Approximate values from a learned model (not calculations):

an ML model of the study of adsorption in HSE06 (starting from r²SCAN's structures) predicts that the (221) surface of HoSc7Se2 [P4/mbm] has a CO adsorption energy (HSE06) of -3.7 eV.
ML-r²SCAN gives cubic Mn7As8 (311) [Fm-3m] an OOH adsorption energy (r2SCAN) of 3.0 eV.
ML-RPBE gives orthorhombic Ga2In (011) [Pna2_1] an adsorption energy of atomic hydrogen at the GGA-RPBE level of 0.4 eV.
ML-RPBE gives monoclinic VTe4IrPt (102) [P2_1/c] an adsorption energy of CO calculated with the RPBE functional of -1.2 eV.
an ML model of the study of adsorption in HSE06+D4 (starting from r²SCAN's structures) gives orthorhombic MgCuAs2 (101) [Fmmm] an E_ads(Cl) from HSE06+D4 of -1.2 eV.
ML-r²SCAN gives the (10-10) surface of La3ZnInSe7 [P63] a H2O adsorption energy (r2SCAN) of -1.0 eV.
an ML model of the study of adsorption in HSE06 (starting from r²SCAN's structures) gives the (001) surface of Rh3CoAu8 [C2/m] an energy of sulfur adsorption with the Heyd–Scuseria–Ernzerhof (HSE06) functional of 0.0 eV.
ML-RPBE predicts that orthorhombic ScAg5Zn2 (100) [Amm2] has an adsorption energy of atomic chlorine at the GGA-RPBE level of -1.7 eV.
ML-RPBE predicts that tetragonal TlNi2SnP (112) [I4mm] has an adsorption energy of CH3 calculated with the RPBE functional of 0.9 eV.
ML-RPBE gives the (10-11) surface of LiLa3Cu3 [P-3m1] an adsorption energy of atomic oxygen at the GGA-RPBE level of -2.7 eV.
ML-RPBE gives the (100) surface of P2TeSe2 [C2/m] an adsorption energy of OH calculated with the RPBE functional of 1.1 eV.
ML-RPBE predicts that orthorhombic zirconium monosilicide (210) [Pnma] has an adsorption energy of atomic chlorine at the GGA-RPBE level of -1.5 eV.